# Machine-learning estimates for materials that may not exist (not simulated directly)

[ML-r²SCAN+rVV10] Ba3Hf3O8 (Cmcm): K0 = 147 GPa